Compound, Space group, System, Theory, Remark, Result
Nb₃Pt/InGaP₂(110) stack, -, -, ML-r²SCAN with HSE06 band edges, this method failed a lab check, electron barrier 0.79 eV
CaNb₃O₈, Pmmn, -, ML-r²SCAN, -, bulk modulus 123 GPa
Rb₄Sr₄BV₃O₁₆, P1̄, -, ML-r²SCAN, -, bulk modulus 48.0 GPa
BaCoAgGa₂, P4/mmm, -, ML-r²SCAN, -, bulk modulus 66 GPa
"amorphous tin-germanium-arsenic-selenium (4 at.% Sn, 26 at.% Ge, 17 at.% As and 53 at.% Se)", -, -, ML-r²SCAN+rVV10, a learned potential made the glass, Young's modulus 21.3 GPa
CsKLi₄Sb₂, Pmm2, temperature: 300, ML-r²SCAN+rVV10, -, mean lattice thermal conductivity with one isotope of each element at 300 K by the Boltzmann equation in r2SCAN 1.44 W/(m K)
amorphous Al70Zn30 oxynitride with 19% N, -, -, ML-r²SCAN with HSE06's shift, a learned potential made the glass; this method failed a lab check, predicted Tauc gap 3.72 eV
amorphous Mg₁₈.₂Si₁₁.₇Sc₈.₅Ta₂O₅₉.₅, -, -, an ML model of a learned potential, -, density 3.40 g/cm³